Machine-learning estimates, not calculations

At the ML-estimated HSE06 level, the F_C-O_C complex in 4H-SiC (P63mc) shows a complex binding energy, F_C(+1) + O_C(+1) → F_C–O_C(+2) of 0.57 eV.

According to estimated HSE06, hafnium substituting for gallium next to an extra, interstitial iron atom in wurtzite GaN has a binding energy (positive if they attract) (Hf_Ga(+1) + Fe_i(0) → Hf_Ga–Fe_i(+1)) of 0.27 eV.

According to ML-estimated HSE06, the As_O-Ca_Hf complex in monoclinic HfO2 has an energy gain upon As_O(+5) + Ca_Hf(-2) → As_O–Ca_Hf(+3) of 3.19 eV.

At the estimated HSE06 level, the Lu_Al-Mg_Al complex in α-Al2O3 shows a binding energy (positive if they attract) (Lu_Al(0) + Mg_Al(-1) → Lu_Al–Mg_Al(-1)) of 0.03 eV.

At the ML-HSE06 level, Ta on Si's site next to interstitial Cu in diamond cubic Si shows a binding energy (positive if they attract) (between neutral defects) of 0.7 eV.